These notes report only estimates from a machine-learned model of what the named methods would give, not calculations or measurements. Some random noise has been added.

For one Zr atom in an interstitial position trapped by the dopant-decorated vacancy N4V in silicon, the interstitial detachment energy (cost of moving the added interstitial far from the cluster, all species neutral) at the surrogate HSE06 level of theory is 1.1 eV.
The surrogate HSE06 result for the pair binding energy (energy of the isolated neutral defects minus that of the neutral pair) of InGaAs2 (P-4m2) with an extra N atom between lattice sites sitting right next to vanadium on the In sublattice is about 2.7 eV.
We consider the Si-on-N substitution and Cr at a site normally held by Ga side by side in wurtzite GaN, for which the surrogate HSE06 pair binding energy (neutral charge states, negative if unbound) is about 1.7 eV.
Our surrogate r2SCAN estimate of the relaxed separation work (lower of the values for leaving the impurity on the film or on the substrate) for Cr(110) on Ta2C(0001) (anti-CdI2 structure) with 3.3 atoms/nm² of Cl trapped beneath the film (remark: not checked against measurements) is 2.6 J/m².
For the S monovacancy next to one Ge atom in place of a host Zn atom in ZnS, the surrogate HSE06 neutral binding energy (referenced to the two isolated neutral defects, positive if pairing is favoured) is about 1.97 eV.
Within surrogate HSE06, the total cluster binding energy for the vacancy-centred BeS3V cluster in Ge (remark: all defects neutral) comes to about 7.34 eV.
This section concerns the nearest-neighbour pair of the Zr_Ga substitutional defect and substitutional Nb on the Ga site in Ga2O3, whose neutral binding energy (referenced to the two isolated neutral defects, positive if pairing is favoured) in surrogate HSE06 is about -0.16 eV.
